# Learned estimates of DFT results for real and hypothetical materials (not calculations)

We ran ML-r²SCAN+rVV10 on the Ga2Mg2Te5(11-20) surface [P-3m1] and found that its E_vac − E_VBM is 5.16 eV.
When the ReTiRbN4(0001) surface [R-3m] is calculated with ML-r²SCAN+rVV10, the E_vac − E_VBM is 3.59 eV.
We ran ML-r²SCAN+rVV10 on the BeHo2S4(100) surface [Fd-3m] (remark: 4f levels left out) and found that its E_vac − E_VBM is 5.85 eV.
When the (010) surface of AlTaS4 [Fddd] is calculated with ML-r²SCAN+rVV10, the E_vac − E_VBM is 6.45 eV.
We ran ML-r²SCAN+rVV10 on the AlPSe3(131) surface [C2/m] and found that its E_vac − E_VBM is 5.73 eV.
We ran ML-r²SCAN+rVV10 on the Cd2Zn2TeS3(010) surface [Pmn21] and found that its E_vac − E_VBM is 5.92 eV.
We ran ML-r2SCAN on the (010) surface of La3RhO6 [C2/c] and found that its E_vac − E_VBM is 2.88 eV.
When the (101) surface of GdLu7O12 [I212121] is calculated with ML-r2SCAN, the E_vac − E_VBM is 5.11 eV.
When the (01-15) surface of Ba2Sc3BiO8 [R-3] is calculated with ML-r2SCAN, the E_vac − E_VBM is 4.50 eV.
When the GaMg7Si7O22(110) surface [Pnnm] is calculated with ML-r2SCAN, the E_vac − E_VBM is 4.27 eV.
We ran ML-r²SCAN+rVV10 on the TiZnN2(101) surface [P21] and found that its E_vac − E_VBM is 4.98 eV.
We ran ML-PBEsol on the VCr2BO6(-241) surface [P-1] and found that its E_vac − E_VBM is 4.64 eV.
We ran ML-r²SCAN+rVV10 on the (001) surface of MnFeTe2 [P-4m2] and found that its E_vac − E_VBM is 4.99 eV.
When the (100) surface of Rb2Li5B7O14 [Ama2] is calculated with ML-r2SCAN, the E_vac − E_VBM is 5.28 eV.
We ran ML-r2SCAN on the ZrSr3O5(111) surface [C2/m] and found that its E_vac − E_VBM is 4.03 eV.
We ran ML-r2SCAN on the GaZnLiSe2S(101) surface [C222] and found that its E_vac − E_VBM is 6.12 eV.